Surrogate-model predictions

At the ML-r2SCAN+rVV10 level, TiPtGe(100) (F-43m) deposited on AlGaAs2(001) (P-4m2) [zincblende (100)] shows a W_sep of 2.1 J m⁻².
At the ML-r2SCAN+rVV10 level, Nb2C(100) (Pnma) deposited on LiTa3O8(110) (C2/c) (remark: this method failed a lab check: work of separation) shows a W_sep of 1.71 J m⁻².